Estimated by a model fitted to DFT

Calculations on a PbFCl-type LaSF (001)/rhombohedral NaBiO3 (0001) stack with ML-predicted r2SCAN+rVV10 yield an ideal work of separation of 0.2 J m-2.
With ML-predicted r2SCAN+rVV10, we obtain for a B2 ThTe (110)/hexagonal BN (0001) stack (remark: this method failed a lab check: work of separation) an ideal work of separation of 0.4 J m-2.
Calculations on La (001) in contact with Ta2Si (101) with ML-predicted r2SCAN+rVV10 (remark: this method has passed no lab check, and failed one on pairs that react) yield an ideal work of separation of 2.6 J m-2.
Calculations on an orthorhombic LaRh (001)/cubic RuAl (111) stack with ML-predicted r2SCAN+rVV10 yield an ideal work of separation of 3.7 J m-2.